Output of a DFT surrogate for possibly hypothetical materials (not first-principles results).

[ML-r²SCAN+rVV10 and r²SCAN] Be10Zn9Hg6S25 in P21: polaron effective mass m_p* (holes) = 1.30 m_0
[ML-DFT-r2SCAN] CoMg3CaNa3F14 in R-3m, at T = 300 K: median speed of heat-carrying phonons = 2.89 km/s